# Values estimated by a neural network for real and hypothetical materials

Task: estimate the ML-r²SCAN+rVV10 with HSE06 band edges result for AlSb (110) [F-43m] contacted by NbGe2 (10-11) [P6_222] (remark: this method failed a lab check).
Answer: n-type Schottky barrier 0.94 eV

Q: What does ML-r²SCAN give for the crystalline BeTiC2–a-ZrO2 interface (remark: a learned potential made the glass)?
A: The W_sep (unrelaxed) is 3.25 J/m2.